ML estimates for materials that may not exist (not first-principles results):

crystal & space group & case & theory & remark & result \\
\hline
BaSn2Te3 & C2/c & - & ML-HSE06 & - & predicted E$_{gap}$ 1.26 eV \\
amorphous Hf67Zr16Nb9Ta8 oxide & - & - & ML-r2SCAN with HSE06's shift & a learned potential made the glass; this method failed a lab check & predicted Tauc-plot optical bandgap 4.57 eV \\
In0.1875Al0.0625Ga0.75Sb/Zn0.4375Cd0.5625S0.5625Se0.0625Te0.375 on Al0.3125Ga0.6875Sb(001) & - & - & ML-HSE06 + spin-orbit coupling & this method failed a lab check & conduction band discontinuity ΔE$_{c}$ (positive if higher in the second layer) -0.22 eV \\
Cs$_{6}$TlGaSb$_{4}$ & Cm, No. 8 & Mn atom occupying a Sb lattice site & ML-r2SCAN with HSE06 band edges & further charges may be stable & (1+/0) defect level above the top of the valence band 0.39 eV \\